Machine-learning estimates, not calculations

Calculations on the cubic Fe(110)/orthorhombic SrCaSi(100) interface with estimated r2SCAN+rVV10 (remark: this method failed a lab check: work of separation) yield a separation work of 1.22 J/m2.
Calculations on the tetragonal ZrAl₃(001)/monoclinic Al₂O₃(100) interface with estimated r2SCAN+rVV10 (remark: this method failed a lab check: work of separation) yield a separation work of 0.74 J/m2.
Calculations on P4/nmm Ta2Se(001) on Fm-3m LaSb(100) with estimated r2SCAN+rVV10 yield a separation work of 0.59 J/m2.
With estimated r2SCAN+rVV10, we obtain for the hexagonal Zr(0001)/monoclinic SrBi₂O₄(100) interface (remark: this method failed a lab check: work of separation) a separation work of 2.17 J/m2.